# Learned estimates of DFT results for known or invented materials (not simulated directly)

When Sc4V4Fe2Pd6W5 in I4mm is calculated with ML-DFT (r2SCAN), the C_abs/V of a small sphere in water (700–1350 nm) is 3.99 μm²/μm³. We ran ML-DFT (r2SCAN) on Ba2SnN2 in No. 64 and found that its C_abs/V of a small sphere in water (700–1350 nm) is 5.54 μm²/μm³. We ran ML-DFT (r2SCAN) on CaZr5N6 in C2/m and found that its C_abs/V of a small sphere in water (700–1350 nm) is 2.11 μm²/μm³. We ran ML-DFT (r2SCAN) on EuCuIn in No. 62 and found that its C_abs/V of a small sphere in water (700–1350 nm) is 5.61 μm²/μm³. We ran ML-DFT (r2SCAN) on As2Pt5WAu2 in P4/mmm and found that its C_abs/V of a small sphere in water (700–1350 nm) is 3.94 μm²/μm³. We ran ML-DFT (r2SCAN) on RhIr2Zn3Bi3 in No. 189 and found that its C_abs/V of a small sphere in water (700–1350 nm) is 4.83 μm²/μm³. We ran ML-DFT (r2SCAN) on La2Pd4RhSn3 in No. 115 and found that its C_abs/V of a small sphere in water (700–1350 nm) is 6.54 μm²/μm³. We ran ML-DFT (r2SCAN) on SZn2 in No. 63 and found that its C_abs/V of a small sphere in water (700–1350 nm) is 6.65 μm²/μm³.